Estimates for ideal, clean interfaces

Q: What does ML-estimated r2SCAN+rVV10 give for I-42m Cu2CdSiTe4(001) on F-43m CuI(100)?
A: The interfacial work of separation is 0.8 J m⁻².

Task: estimate the ML-estimated r2SCAN+rVV10 result for the B-terminated CuAl2-structured W<sub>2</sub>B(001)–Ba(110) interface (remark: this method has passed no lab check, and failed one on pairs that react).
Answer: interfacial work of separation 2.2 J m⁻²

Q: What does ML-estimated r2SCAN+rVV10 give for cubic Ca<sub>3</sub>BiN(100) with a cubic ZnGa<sub>2</sub>O<sub>4</sub>(110) overlayer?
A: The interfacial work of separation is 1.9 J m⁻².

Task: estimate the ML-estimated r2SCAN+rVV10 result for face-centered cubic Ni(111) with a rhombohedral PtTe(0001) overlayer.
Answer: interfacial work of separation 2.1 J m⁻²

Q: What does ML-estimated r2SCAN+rVV10 give for rhombohedral KHoS<sub>2</sub>(0001) with a marcasite-type NiSb<sub>2</sub>(010) overlayer (remark: this method failed a lab check: work of separation)?
A: The interfacial work of separation is 0.3 J m⁻².

Task: estimate the ML-estimated r2SCAN+rVV10 result for Fm-3m LiH(100) on P-4m2 Ga2AsP(001) [zincblende (100)].
Answer: interfacial work of separation 0.7 J m⁻²

Task: estimate the ML-estimated r2SCAN+rVV10 result for V(110) on TiAl-ended Ti3AlC(111) (antiperovskite structure) (remark: this method has passed no lab check, and failed one on pairs that react).
Answer: interfacial work of separation 4.8 J m⁻²

Task: estimate the ML-estimated r2SCAN+rVV10 result for P6/mmm YCu5(10-10) on Cmcm LaRh(010).
Answer: interfacial work of separation 2 J m⁻²

Task: estimate the ML-estimated r2SCAN+rVV10 result for Fm-3m LaSe(100) on Fm-3m PaN(100).
Answer: interfacial work of separation 1.3 J m⁻²

Q: What does ML-estimated r2SCAN+rVV10 give for rhombohedral InF<sub>3</sub>(0001) with a rhombohedral MgPdF<sub>6</sub>(0001) overlayer?
A: The interfacial work of separation is 0.8 J m⁻².

Q: What does ML-estimated r2SCAN+rVV10 give for P63/mmc InSe(0001) on P-3m1 Pr2O3(0001)?
A: The interfacial work of separation is 0.5 J m⁻².

Q: What does ML-estimated r2SCAN+rVV10 give for F-43m AlP(110) on Fd-3m Ge(100)?
A: The interfacial work of separation is 1.4 J m⁻².